Task: estimate the ML-r²SCAN result for the (1 0 2) KCu3Te2Se2S surface [P21/m, no. 11].
Answer: ionization potential 4.34 eV

Q: What does ML-optB86b-vdW give for Zr4B5Pt15Au8 [I-4c2, no. 120]?
A: The predicted band gap E_g is 0.00 eV.

Task: estimate the ML-r²SCAN result for HfIr6InNi [F-43m, no. 216].
Answer: bulk elastic modulus 274 GPa

Q: What does ML-HSE06 on a learned potential's paths give for Te migration by the vacancy mechanism in ZnCdTe2 [P-4m2] (charge: -2, path: the easiest)?
A: The E_m is 1.38 eV.

Q: What does ML-r2SCAN+rVV10 with HSE06 band edges give for the nickel self-interstitial in Ag2NiGeS4 [P1, no. 1] (at the chemical potential limit most favorable to the defect) (remark: further charges may be stable)?
A: The formation energy (E_F = E_g/2) is 1.34 eV.

Q: What does ML-r2SCAN+rVV10 give for single-layer SnSe supported on Tl(10-10)?
A: The unrelaxed work of separation W_sep is 0.50 J m-2.

Q: What does an ML model of the study of a defect (r2SCAN, against HSE06's band edges, with one trapped carrier's self-interaction removed) give for a lithium-for-magnesium substitution in Mg2NBr [Pna21, no. 33] (remark: further charges may be stable)?
A: The defect formation energy at mid-gap under the most favorable growth conditions is 1.92 eV.

Task: estimate the ML-r²SCAN result for CsPbIO6 [P312, no. 149].
Answer: hole mass 12.0 m_0

Task: estimate the ML-r2SCAN+rVV10 with HSE06 band edges result for Fddd TiSi2(010) on I-4 ZnAl2Te4(100) (remark: this method failed a lab check).
Answer: Schottky barrier Φ_n 1.32 eV

Task: estimate the ML-r²SCAN result for the (0 1 1) Ga5Fe3GeRh9W6 surface [Cmmm, no. 65].
Answer: γ_surf 2.29 J m-2

Task: estimate the ML-r²SCAN result for KNaGdScO4 [P2/m, no. 10].
Answer: formation energy per atom -2.99 eV per atom

Q: What does ML-r2SCAN+rVV10 give for amorphous Nb70Al20Hf10 oxide (remark: a learned potential made the glass)?
A: The mass density is 4.56 g/cm³.

Q: What does ML-r2SCAN+D4 give for LuBi7S6 [R-3m, no. 166]?
A: The modulus of rigidity (G) is 14.6 GPa.

Task: estimate the ML-r2SCAN with hybrid band edges result for single-layer WS2 with an amorphous La0.7Hf0.3O1.41N0.16 overlayer (remark: a learned potential made the glass; this method failed a lab check).
Answer: conduction-band edge of La0.7Hf0.3O1.41N0.16 above that of WS2 3.05 eV

Q: What does ML-r²SCAN give for Y9La2Ga3S21 [R3] (temperature: 300)?
A: The isotopically pure average lattice thermal conductivity at 300 K (r2SCAN, BTE) is 1.02 W m⁻¹ K⁻¹.

Task: estimate the ML-r2SCAN with HSE06 band edges result for Te on Al's site in Al2Te3 [I41/amd] (remark: further charges may be stable).
Answer: (+/0) thermodynamic transition level above the valence band edge 0.38 eV

Q: What does ML-GW (G0W0 from r2SCAN) give for RbAs4F13 [I-4]?
A: The predicted band gap E_g is 9.14 eV.

Task: estimate the ML-r²SCAN result for CsZr2Ru6P4As2 [I4/mmm, no. 139].
Answer: modulus of rigidity (G) 55 GPa

Task: estimate the ML-r2SCAN+rVV10 result for the (11-20) surface of Mn5Si2Ge2B [R-3m].
Answer: γ_surf 1.75 J m-2

Task: estimate the ML model of a dielectric-dependent hybrid + SOC result for CaTiO3/CaHfO3 on KTaO3(001) (remark: this method failed a lab check).
Answer: valence-band edge of CaTiO3 above that of CaHfO3 0.58 eV

Task: estimate the ML-r2SCAN+rVV10 result for Sc5Zr3O8 [R-3m, no. 166].
Answer: bulk elastic modulus 192 GPa

Task: estimate the ML-HSE06 result for the nitrogen self-interstitial in C10H9NO3 [P-1, no. 2] (remark: further charges may be stable).
Answer: (+/0) thermodynamic transition level above the valence band edge 0.91 eV

Task: estimate the ML-r2SCAN with HSE06's shift result for melt-quenched amorphous Hf18.7Zr10.5Mg9.7O47N14 (remark: a learned potential made the glass; this method failed a lab check).
Answer: predicted E_g (Tauc) 3.80 eV

Q: What does ML-r²SCAN give for the (1 3 1) TbNiTa3 surface [Cmmm, no. 65]?
A: The vacuum work function is 3.76 eV.